Values estimated by a neural network (not simulated directly)

Task: estimate the ML-DFT (r2SCAN) result for Li2SrSiO4 (space group P63cm) (at 300 K).
Answer: lattice thermal conductivity κ_l in the absence of isotopic disorder 3.10 W/m-K

Q: What does ML-DFT (r2SCAN) give for KRbSb2O4 (space group #5) (at 300 K)?
A: The lattice thermal conductivity κ_l in the absence of isotopic disorder is 1.13 W/m-K.

Q: What does ML-DFT (r2SCAN) give for InBiB2O6 (space group #148) (temperature: 300)?
A: The Tr(κ_L)/3 of the isotopically pure material at room temperature (BTE, r2SCAN functional) is 4.9 W/m-K.

Q: What does ML-DFT (r2SCAN) give for Tl3Nd2LaO6 (space group #190)?
A: The Tr(κ_L)/3 of the isotopically pure material at room temperature (BTE, r2SCAN functional) is 1.94 W/m-K.